Estimates, from a fitted model

Columns: ML-estimated incompressibility [GPa]; ML-estimated formation enthalpy per atom [eV/at.]
NaEuFe4As4 56 -0.49
Nb₆ZnSe₁₁ 88 -0.97
Gd6ReO12 145 -3.41
La3Y2V3O15 106 -3.32
Pr₄Sb₃Pb₃Br₃O₁₂ 57 -2.27
CsPb₂I₅ (#140) 10.5 -0.89
BaRe₀.₉₉P₀.₀₁F₉ 23.9 -2.72
Al₆MoO₁₂ 164 -3.09
Lu₃Pd₄ 117 -0.97
In₁₂Rh₄Zr 95 -0.43
GdGe₂PtS₄ 72 -1.00
Ru₀.₇₈V₀.₂₂C 306 -0.03
SiH₄ (#15) 4.05 0.04
Pb₃AsClO₄ (#198) 33.8 -1.29
K4Sc3F13 46.1 -3.82
CrSeCl 22.6 -1.04
Ta0.9Ti0.1C0.94 (Fm-3m) 340 -0.77
I₂Xe 7.9 0.01
W₂O 321 -0.60
HAl₂ (#191) 62 0.02
Ca(BrO₃)₂ 30.0 -0.78
LaCrP₃ 105 -0.92
ScPd₁.₉₉Ni₀.₀₁Pb 114 -0.75
Sr₂Ga₄Si₃ 61 -0.38